ML-r2SCAN predicts that SmTl2 [Cmmm] has a bulk modulus B_0 of 56 GPa.
ML-r²SCAN+rVV10 with HSE06 band edges gives Pnnm CuSe2(010) on F-43m GaP(110) (remark: this method failed a lab check) an electron Schottky barrier of 1.41 eV.
ML-r²SCAN+rVV10 predicts that a neutral Te vacancy in Sr6Mg2Sb2Te5 [P-3m1] (Te-rich) has an energy of formation of 4.67 eV.
an ML model of a dielectric-dependent hybrid + SOC predicts that the LaAlO3/LaScO3 heterojunction (substrate: GdScO3(001)) (remark: this method failed a lab check) has a band offset CBM(LaScO3) − CBM(LaAlO3) of 0.79 eV.
ML-r2SCAN predicts that LaYMgO4 [P4/nmm] (at 300 K) has a k_L (no isotope scattering) of 4.3 W m⁻¹ K⁻¹.
ML-r²SCAN+rVV10 gives amorphous Nb47Y29Al24 oxide (remark: a learned potential made the glass) a mass density (ρ) of 4.64 g/cm^3.
ML-r2SCAN gives N and Mn on each other's sites in KMn3FeN2 [P1] (charge: 0) an energy required to interchange two atoms on nearby lattice sites of 3.92 eV.
ML-r²SCAN with HSE06 band edges gives a N_O center in CeGe7O16 [P1] (remark: further charges may be stable) a (0/-1) thermodynamic transition level above the valence band edge of 2.59 eV.
ML-r2SCAN gives the (001) surface of K2Te [Pnma] an ionization potential of 3.39 eV.
ML-LDA predicts that GeSb4Se10TeY3 [P-3m1] has an estimated band-gap energy of 0.00 eV.
ML-HSE06 gives Hf3PdS6 [R-3] an estimated band-gap energy of 0.49 eV.
ML-r2SCAN gives Mo3Ta on amorphous HfSiO4 with 4.5 O/nm² between them (remark: a learned potential made the glass; this method failed a lab check) an effective work function of 4.44 eV.
ML-HSE06 + SOC predicts that the Si1−xGex (x = 0.28125)/Si1−xGex (x = 0.96875) heterojunction (substrate: Ge(001)) (remark: this method failed a lab check) has a band offset CBM(Si0.03125Ge0.96875) − CBM(Si0.71875Ge0.28125) of 0.56 eV.
ML-r²SCAN with HSE06 band edges predicts that a Fe_Se center in BMoSe3 [P-3m1] (remark: further charges may be stable) has a (0/-1) thermodynamic transition level above the valence band edge of 0.89 eV.
ML-r2SCAN predicts that Cs4Ga3Li3O12Pd [R-3m] has a r2SCAN high-frequency relative permittivity of 3.74.
ML-r²SCAN+U+rVV10 predicts that Br6CaCeTl [P-31c] has a m_h* of 23.4 mₑ.
ML-HSE06 predicts that AuF6In [P41212] has an estimated band-gap energy of 3.95 eV.
ML-r2SCAN predicts that KNb3Al2O8 [P4mm] has an optical permittivity ε_opt of 6.24.
ML-r²SCAN+rVV10 predicts that CCl2Nb2 MXene [P-3m1] has an estimated band-gap energy of 0.00 eV.
ML-HSE06 predicts that Cs4KNaLu2F12 [I-4] has an estimated band-gap energy of 8.00 eV.
ML-r²SCAN+rVV10 with HSE06 band edges gives monolayer PtS2 on a Pd(110) electrode (remark: this method failed a lab check) an electron Schottky barrier of 1.22 eV.
ML-r2SCAN predicts that O5ScYZr(11-1) [P21/c] has an ionization potential of 6.32 eV.
ML-r2SCAN gives Al2Co4Ga2HgPb3 [R-3m] a plasma energy ħω_p of 3.26 eV.
ML-r²SCAN+rVV10 predicts that AlCl2F4In [P21/m] has an estimated band-gap energy of 3.51 eV.